According to ML-hybrid DFT (HSE06), Vac_O in monoclinic ordered Zr0.5Ti0.5Si2GeO7 [C2, No. 5] (remark: further charges may be stable) has a transition level above valence band (0/-1) of 2.91 eV.